Surrogate-model predictions

Within estimated r2SCAN+rVV10, Pa-3 SrN2O6(110) on Cmce BaB2Se6(001) is found to have an ideal work of separation (W_sep) of 0.3 J/m2. Pm-3m NiAl(110)/F-43m GaAs(111)B was studied in estimated r2SCAN+rVV10 (remark: this method failed a lab check: work of separation), where its ideal work of separation (W_sep) equals 1.46 J/m2. Within estimated r2SCAN+rVV10, Pm-3n Mo3Ga(110)/Im-3m Nb(110) is found to have an ideal work of separation (W_sep) of 4.8 J/m2. Within estimated r2SCAN+rVV10, P-62m TaN(10-11)/Pm-3m LaCd(110) is found to have an ideal work of separation (W_sep) of 2.77 J/m2.